{"compound": "3C-SiC (100)–ZrB12 interface", "method": "ML-r2SCAN with HSE06 band edges", "remark": "this method failed a lab check", "electron barrier [eV]": 0.46}
{"compound": "SiGe (100)–Ga interface", "method": "ML-r2SCAN with HSE06 band edges", "remark": "this method failed a lab check", "electron barrier [eV]": 0.81}
{"compound": "ZrAs on SiGe(001)", "method": "ML-r2SCAN with HSE06 band edges", "remark": "this method failed a lab check", "electron barrier [eV]": 0.50}
{"compound": "Ge (111)–ScRe2 interface", "method": "ML-r2SCAN with HSE06 band edges", "remark": "this method failed a lab check", "electron barrier [eV]": 0.42}
{"compound": "AlN (0001)–La4Rh3 interface", "method": "ML-r2SCAN with HSE06 band edges", "remark": "this method failed a lab check", "electron barrier [eV]": 2.40}
{"compound": "AlGaN2 (000-1)–Ni interface", "method": "ML-r2SCAN with HSE06 band edges", "remark": "this method failed a lab check", "electron barrier [eV]": 2.24}
{"compound": "WRh3 on diamond(110)", "method": "ML-r2SCAN with HSE06 band edges", "remark": "this method failed a lab check", "electron barrier [eV]": 4.31}
{"compound": "Ge (111)–LaPt5 interface", "method": "ML-r2SCAN with HSE06 band edges", "remark": "this method failed a lab check", "electron barrier [eV]": 0.68}